Surrogate-model predictions

[estimated r²SCAN+rVV10] Ti2O(0001)/ZrRu(111) junction: separation work = 4.96 J/m2